Estimates from a network trained on simulations.

KLaO2 (space group R-3m) by ML-r²SCAN and r²SCAN+rVV10 => optical permittivity ε_opt 3.47
F4Li2Ni3O2 (space group C2/m) by ML-r²SCAN+U and HSE06 => optical permittivity ε_opt 2.84
silver antimony disulfide (space group C2/c) by ML-r2SCAN => electronic dielectric permittivity εel (r2SCAN meta-GGA) 8.3
NaO4TbTi (space group P4/nmm) by ML-r2SCAN => optical permittivity ε_opt 4.07
CsInO2 (space group R-3m) by ML-HSE06 => optical permittivity ε_opt 3.90
Ba3CaO12Sb2Y2 (space group R3) by ML-HSE06 => optical permittivity ε_opt 3.71
BeMg8Se5Te6 (space group R3m) by ML-r²SCAN and r²SCAN+rVV10 => optical permittivity ε_opt 5.50
cupric chromite (space group Pnma) by ML-r²SCAN+U and HSE06 => optical permittivity ε_opt 5.47
As2AuK5 (space group P6_3/mmc) by ML-HSE06 => optical permittivity ε_opt 5.41
Ba3MnNb2S9 (space group C2/c) by ML-HSE06 => optical permittivity ε_opt 7.24
BaS12Ti4Y2 (space group Amm2) by ML-HSE06 => optical permittivity ε_opt 7.40
CdCl8KMoNi (space group R32) by ML-r²SCAN+U+rVV10 and HSE06 => optical permittivity ε_opt 3.13